# Learned estimates of DFT results for materials that may not exist

When CaGe2 (Pnma, orthorhombic) is calculated with ML-DFT-r2SCAN, the 66 component of the elastic stiffness tensor in Voigt notation is 29.9 GPa.
We ran ML-DFT-r2SCAN on SrMnTaGa2 (I-4m2, tetragonal) and found that its 66 component of the elastic stiffness tensor in Voigt notation is 48.7 GPa.
We ran ML-DFT-r2SCAN on ScMgPd (Cmcm, orthorhombic) and found that its 66 component of the elastic stiffness tensor in Voigt notation is 38.2 GPa.
When Co4Ga13 (C2/m, monoclinic) is calculated with ML-DFT-r2SCAN, the 66 component of the elastic stiffness tensor in Voigt notation is 63.3 GPa.
When Zr3Au2Sn (P4/mmm, tetragonal) is calculated with ML-DFT-r2SCAN, the 66 component of the elastic stiffness tensor in Voigt notation is 38.9 GPa.
When NbZnGaAl (I-4m2) is calculated with ML-DFT-r2SCAN, the 66 component of the elastic stiffness tensor in Voigt notation is 146.3 GPa.
We ran ML-DFT-r2SCAN on MgRh2Ba2 (P4/nmm) and found that its 66 component of the elastic stiffness tensor in Voigt notation is 20.2 GPa.
We ran ML-r²SCAN+rVV10 on AgAlSiTe4 (I-4, tetragonal) and found that its 66 component of the elastic stiffness tensor in Voigt notation is 23.1 GPa.